Machine-learning estimates, not calculations

{"compound": "MgO", "space_group": "Fm-3m", "system": "Al_Mg-Cl_O pair", "method": "ML-HSE06", "remark": "shallow levels aren't counted", "ε(+1/0) above the valence band maximum [eV]": 6.22}
{"compound": "germanium", "system": "nearest-neighbor pair of an extra, interstitial N atom and Sn in place of one Ge atom", "method": "surrogate HSE06", "remark": "shallow levels aren't counted", "transition level above valence band (0/-1) [eV]": 0.67}
{"compound": "4H-SiC", "system": "Cl interstitial next to a Fe interstitial", "method": "estimated HSE06", "remark": "shallow levels aren't counted", "ε(+3/+2) above the valence band maximum [eV]": 0.02}
{"compound": "α-Al2O3", "system": "Cd occupying one Al site paired with one Be atom in an interstitial position at nearest-neighbour distance", "method": "ML-HSE06", "remark": "shallow levels aren't counted", "(+1/-1) level measured from the valence band maximum [eV]": 6.3}
{"compound": "hafnon, HfSiO4", "system": "carbon substituting for oxygen paired with tantalum in place of one hafnium atom", "method": "surrogate HSE06", "remark": "shallow levels aren't counted", "transition level above valence band (+3/+1) [eV]": 2.42}
{"compound": "monoclinic ZrO2", "system": "P on O's site next to a vacancy of O", "method": "ML-HSE06", "remark": "shallow levels aren't counted", "thermodynamic charge transition level (+5/+3) from the valence band [eV]": 2.11}
{"compound": "β-Si3N4", "system": "C at a site normally held by Si adjacent to Se on the N sublattice", "method": "ML-predicted HSE06", "remark": "shallow levels aren't counted", "(-1/-3) level measured from the valence band maximum [eV]": 4.84}
{"compound": "C", "space_group": "Fd-3m", "system": "O at a site normally held by C directly beside Ga on the C sublattice", "method": "estimated HSE06", "remark": "shallow levels aren't counted", "energy of the +1/0 transition above the valence band top [eV]": 1.22}
{"compound": "zinc-blende BAs", "system": "As on B's site next to interstitial Li", "method": "ML-predicted HSE06", "remark": "shallow levels aren't counted", "(+2/+1) level measured from the valence band maximum [eV]": 0.51}
{"compound": "Hf0.5Zr0.5O2 in hafnia's polar orthorhombic form, with Hf and Zr in alternate (001) planes", "system": "Re on Zr's site next to Zr on Hf's site", "method": "ML-estimated HSE06", "remark": "shallow levels aren't counted", "location of ε(0/-1) above the valence band edge [eV]": 4.53}
{"compound": "diamond cubic Si", "space_group": "Fd-3m", "system": "Ti at a site normally held by Si adjacent to a single Zn atom replacing Si", "method": "ML-HSE06", "remark": "shallow levels aren't counted", "ε(-1/-2) above the valence band maximum [eV]": 0.91}
{"compound": "β-Ga2O3", "system": "B substituting for Ga immediately neighbouring Re substituting for Ga", "method": "ML-HSE06", "remark": "shallow levels aren't counted", "ε(+4/+3) − E_V [eV]": 0.98}
{"compound": "hexagonal BN", "system": "nearest-neighbor pair of a Cl_i interstitial and substitutional C on the N sublattice", "method": "ML-estimated HSE06", "remark": "shallow levels aren't counted", "transition level above valence band (0/-2) [eV]": 5.05}
{"compound": "rhombohedral LaAlO3", "system": "tin at a lanthanum site beside iron in place of one lanthanum atom", "method": "ML-HSE06", "remark": "shallow levels aren't counted", "E(+2/+1) − E_VBM [eV]": 0.54}
{"compound": "wurtzite AlN", "space_group": "P63mc", "system": "magnesium replacing an aluminum atom next to a tungsten atom occupying an aluminum site", "method": "estimated HSE06", "remark": "shallow levels aren't counted", "-1/-2 charge-state transition energy above the VBM [eV]": 5.41}
{"compound": "wurtzite GaN", "system": "As_N substitution next to an Y_Ga substitution", "method": "surrogate HSE06", "remark": "shallow levels aren't counted", "ε(+4/+2) − E_V [eV]": 0.02}
{"compound": "monoclinic HfO2", "system": "Be at a Hf site next to an extra, interstitial O atom", "method": "estimated HSE06", "remark": "shallow levels aren't counted", "ε(-2/-4) referenced to the valence band edge [eV]": 3.07}
{"compound": "CuAu-I ordered InGaAs2", "space_group": "P-4m2", "system": "Co_i-K_i pair, an ordered alloy", "method": "estimated HSE06", "remark": "shallow levels aren't counted", "transition level above valence band (+2/0) [eV]": 0.63}
{"compound": "sinoite (Si2N2O)", "system": "Re on Si's site next to a vacancy of Si", "method": "ML-predicted HSE06", "remark": "shallow levels aren't counted", "position of the -1/-2 level above the VBM [eV]": 3.51}
{"compound": "zinc-blende GaP", "system": "substitutional Sb on the Ga site with one Ba atom in place of a host Ga atom as its nearest neighbour", "method": "ML-HSE06", "remark": "shallow levels aren't counted", "transition level above valence band (+2/+1) [eV]": 0}
{"compound": "bulk 2H-MoS2", "system": "Cu on Mo's site next to Mn on Mo's site", "method": "surrogate HSE06", "remark": "shallow levels aren't counted", "position of the 0/-1 level above the VBM [eV]": 0.31}
{"compound": "SiGe, ordered as zinc blende (the real alloy is random)", "system": "C substituting for Ge immediately neighbouring a single I atom replacing Si", "method": "estimated HSE06", "remark": "shallow levels aren't counted", "+1/0 charge-state transition energy above the VBM [eV]": 0.86}
{"compound": "hexagonal La2O3", "system": "first-neighbour pair formed by a single C atom replacing O and As occupying one O site", "method": "ML-estimated HSE06", "remark": "shallow levels aren't counted", "transition level above valence band (-1/-3) [eV]": 4.18}
{"compound": "zinc-blende InP", "system": "Mo_In-V_P pair", "method": "ML-estimated HSE06", "remark": "shallow levels aren't counted", "+2/+1 charge-state transition energy above the VBM [eV]": 0.63}